{"formula": "BaHf3In4", "sg": "Fmmm", "xc": "ML-r2SCAN", "rigidity modulus [GPa]": 32.6}
{"formula": "Sc0.13Te0.43Se0.44 glass", "xc": "ML-r2SCAN", "remark": "a learned potential made the glass", "static dielectric constant": 23.8}
{"formula": "YInO3/SrSnO3 heterostructure (substrate: PbSnO3(001))", "xc": "an ML model of a dielectric-dependent hybrid + spin-orbit coupling", "remark": "this method failed a lab check", "valence band offset of the first layer with respect to the second layer [eV]": 0.77}
{"formula": "lanthanum silicon strontium oxynitride glass (Si/(La+Si+Sr) = 0.34, Sr/(La+Si+Sr) = 0.08, N/(N+O) = 0.4)", "xc": "ML-r2SCAN", "remark": "a learned potential made the glass", "E_form [eV per atom]": -2.56}
{"formula": "amorphous C69Mg31 oxide", "xc": "ML-r2SCAN with HSE06's shift", "remark": "a learned potential made the glass; this method failed a lab check", "estimated Tauc band gap [eV]": 6.32}
{"formula": "BiHf16Ti5O44", "sg": "P1", "case": "(01-1) surface", "xc": "ML-r2SCAN", "E_vac − E_VBM [eV]": 6.32}
{"formula": "β-Al0.5In0.5GaO3/β-Al0.75Ga1.25O3 on β-Al0.5Ga1.5O3(−201)", "xc": "an ML model of a dielectric-dependent hybrid + spin-orbit coupling", "remark": "this method failed a lab check", "valence band offset of the first layer with respect to the second layer [eV]": 0.57}
{"formula": "Ag(111) on WB(112) (α-MoB structure)", "xc": "ML-r2SCAN+rVV10", "remark": "this method failed a lab check", "work of separation [J m⁻²]": 2.37}
{"formula": "TaV2 on CdTe(110)", "xc": "ML-r2SCAN", "interface energy per unit area [J m⁻²]": 0.74}
{"formula": "β-AlGaO3/β-Al0.75In0.25GaO3 heterostructure (substrate: β-In0.25Ga1.75O3(001))", "xc": "an ML model of a dielectric-dependent hybrid + spin-orbit coupling", "remark": "this method failed a lab check", "valence band offset of the first layer with respect to the second layer [eV]": -0.04}
{"formula": "MgSTe (Te fraction 0.625)/AlAsSb (Sb fraction 0.5625) heterostructure (substrate: InP(110))", "xc": "ML-HSE06 + spin-orbit coupling", "remark": "this method failed a lab check", "valence band offset of the first layer with respect to the second layer [eV]": -1.07}
{"formula": "Nb0.33P0.67 glass (density 2.717 g/cm³)", "xc": "ML-r2SCAN", "remark": "a learned potential made the glass", "static dielectric constant": 20.6}
{"formula": "amorphous Co70B27Ge3", "xc": "ML-r2SCAN", "remark": "a learned potential made the glass; the modulus is about 15% above a fully relaxed glass's", "Young's modulus (Y) [GPa]": 191}
{"formula": "ScIn3O6", "sg": "#148", "case": "(11-20) surface plane", "xc": "ML-r2SCAN", "surface energy γ [J m⁻²]": 1.42}
{"formula": "Ti2ZrCa3Si3O15", "sg": "#15", "xc": "ML-PBE0", "static relative permittivity": 31.7}
{"formula": "Fm-3m Rh(111) on R-3c FeBO3(0001)", "xc": "ML-r2SCAN+rVV10 with HSE06 band edges", "remark": "this method failed a lab check", "Schottky barrier Φn [eV]": 1.10}